Output of a DFT surrogate

* La2Cu2NiBiO9 in No. 38: ML-r²SCAN AU 0.278